Estimates for ideal, clean interfaces

[surrogate r2SCAN+rVV10] Ti3SiC2 (0001) (P6_3/mmc)/MgSiN2 (010) (Pna2_1) junction (remark: this method failed a lab check: work of separation): work of separation = 3.2 J/m²